# Surrogate-model predictions

When a Pd2Ga contact to 4H-SiC(000-1) is calculated with ML-r²SCAN, the interfacial energy per unit area (γ_int) is 1.5 J m-2. When the (001) face of Sr2CuZn intermetallic [Amm2] is calculated with ML-r²SCAN, the adsorption energy E_ads of F at the r2SCAN level is -3.0 eV. When the Ti(0001)–ReB2(11−20) (rhenium diboride structure) interface is calculated with ML-r2SCAN+rVV10 (remark: this method failed a lab check), the interface separation energy is 6.1 J m-2. When BaMo3As2Se8 [R3m] is calculated with ML-r2SCAN+rVV10, the B0 is 46 GPa. When MgAs2H4F16 [P-1] is calculated with ML-r2SCAN+rVV10, the predicted E_gap is 6.6 eV. We ran ML-r2SCAN+rVV10 on Ag2RhGaSe5 (silver rhodium gallium selenide) [P2_1/m] and found that its predicted E_gap is 0.0 eV. When F_O in P2O5 [Pmmn] is calculated with ML-HSE06 (remark: further charges may be stable), the ε(+/0) − Ev is 4.4 eV. When the bcc Li(110)/fcc Pt(111) interface is calculated with ML-r2SCAN+rVV10 (remark: this method failed a lab check), the work of separation per unit area is 3.5 J m-2. We ran ML-r²SCAN on a (110)-oriented GaBP2 surface [I-42d] and found that its COOH adsorption energy using the regularized-restored SCAN (r²SCAN) functional is -0.8 eV. When an amorphous SiO2–HfO2 dielectric stack incorporating a layer of Ac–B–O with cation fractions of 75% Ac and 25% B is calculated with ML-r²SCAN (remark: a learned potential made the glass; this method failed a lab check; the HfO2 is largely crystalline), the ΔVth is -0.54 V. We ran ML-r2SCAN, from the Fermi surface on CuSi4 (copper silicide) [Cmmm] and found that its ⟨ħω_p⟩ is 5.0 eV. When BiMg2Se3F [C2/m] is calculated with ML-r2SCAN+rVV10 (remark: without LO-TO splitting), the highest Γ-point phonon frequency is 368 cm^-1. We ran ML-r2SCAN+rVV10 on a-Si0.5B0.33Ta0.17O1.92 (remark: a learned potential made the glass) and found that its modulus of elasticity in tension is 52 GPa. We ran ML-r2SCAN+U on LiY7Ni7TiF40 [P1] and found that its effective mass of electrons is 48 m₀. We ran ML-r2SCAN+rVV10 on the Os(0001)–Sr-terminated SrSnO3(010) (orthorhombic perovskite structure) interface (remark: this method failed a lab check) and found that its interface separation energy is 0.9 J m-2. We ran ML-HSE06 on La2TiSe5 (lanthanum titanium selenide) [P2_1/c] and found that its predicted E_gap is 1.5 eV. When Ba3Gd2Ga [P4/mmm] is calculated with ML-r²SCAN, the ΔHf is -0.1 eV/atom. We ran ML-r²SCAN on a neutral Zn vacancy in CaZn11Ga [C2/m] (Zn-rich) and found that its ΔEf is 0.4 eV. When 1L-PdSe2/NbS2 is calculated with ML-r2SCAN+rVV10, the unrelaxed separation energy per unit area is 0.3 J m-2. We ran ML-r2SCAN+rVV10 on Zn4S3I2 [I-4m2] and found that its B0 is 42 GPa. We ran ML-r²SCAN on LiHfAl2 intermetallic [P2_1/m] and found that its B0 is 81 GPa. When AgTaS3 (silver tantalum sulfide) [P3_1] is calculated with ML-r²SCAN, the ion-clamped dielectric constant is 10. We ran ML-r²SCAN on Pt3Ge (platinum germanide) [C2/c] and found that its room-temperature resistivity is 38 uOhm cm. We ran ML-r2SCAN with HSE06 band edges on H_i in Nb2Ir2GaSb (niobium iridium gallium antimonide) [I-42d] (in the growth that favours it most) (remark: further charges may be stable) and found that its defect formation energy E^f for a mid-gap Fermi level is 1.1 eV. We ran ML-HSE06 on CaAg2F8 (calcium silver fluoride) [P4/mcc] and found that its predicted E_gap is 3.6 eV. When Ag15P31Sn54 metallic glass is calculated with ML-r²SCAN (remark: a learned potential made the glass), the static k value is 28. When V_Sc^× in Sc3Pt5 intermetallic [Ibam] (Sc-rich) is calculated with ML-r²SCAN, the ΔEf is 4.0 eV. When a-As24Ga44Ge18Se14 is calculated with ML-r2SCAN+D3 (remark: a learned potential made the glass), the predicted Eg excluding tail states is 1.6 eV. We ran ML-r²SCAN on RbIrAs (rubidium iridium arsenide) [P4/nmm] and found that its G is 13 GPa. When amorphous Hf57O30Te13 is calculated with ML-r2SCAN+rVV10 (remark: a learned potential made the glass), the modulus of elasticity in tension is 112 GPa. We ran ML-r²SCAN on a MgGa2 contact to ZnO(000-1) and found that its interfacial energy per unit area (γ_int) is -2.5 J m-2. We ran ML-r2SCAN+rVV10 with HSE06 band edges on Si_As in Ca5Sn2As6 (calcium tin arsenide) [Pbam] (remark: further charges may be stable) and found that its ε(0/-) − Ev is 0.1 eV.